Surrogate-model predictions

formula; symmetry; system; functional; result
beta-Ga2O3; C2/m; Al_Ga-O_Ga pair; ML-HSE06; binding energy, neutral complex from neutral partners 0.24 eV
wurtzite GaN; P63mc; Sn on Ga's site next to interstitial Na; estimated HSE06; E_B (neutral) -0.21 eV
monoclinic HfO2; P21/c; Se at a site normally held by O paired with Mg substituting for Hf at nearest-neighbour distance; estimated HSE06; equilibrium binding energy at mid-gap 0.82 eV
4H-SiC; P63mc; one Pd atom in place of a host Si atom adjacent to an empty Si lattice site; ML-HSE06; pair binding energy (Pd_Si(-1) + v_Si(-1) → Pd_Si–v_Si(-2)) 0.18 eV
hexagonal La2O3; P-3m1; Te replacing an O atom paired with Y on the La site; estimated HSE06; energy gain upon Te_O(+2) + Y_La(0) → Te_O–Y_La(+2) 0.61 eV
α-quartz SiO2; -; B_Si-V_Si pair; ML-estimated HSE06; fixed-charge binding energy (q = 0) 1.58 eV
α-Al2O3; -; Li occupying one Al site as a nearest neighbour of substitutional Si on the Al site; ML-estimated HSE06; binding energy of the 0 complex 0.79 eV
monoclinic ZrO2; -; complex of Li on the Zr site and a Mn atom at an interstitial site; ML-HSE06; neutral-state association energy 7.03 eV